{"compound": "NpI3", "space_group": "P63/m, No. 176", "method": "ML-r2SCAN+rVV10 and HSE06", "low-frequency dielectric constant": 10}
{"compound": "Ga3AsS3", "space_group": "R3m, No. 160", "method": "ML-r2SCAN and r2SCAN+rVV10", "low-frequency dielectric constant": 10}
{"compound": "Be2SnGeAs2P2", "space_group": "I-4, No. 82", "method": "ML-DFT (r2SCAN)", "low-frequency dielectric constant": 12}
{"compound": "SO3", "space_group": "P21/c, No. 14", "method": "ML-DFT (r2SCAN)", "low-frequency dielectric constant": 4.7}